Estimated by a model fitted to DFT

Task: estimate the ML-estimated DFT-r2SCAN result for interstitial N diffusion in silicon carbide (P6$_{3}$mc, #186) (4H, charge state +2).
Answer: migration barrier 2.17 eV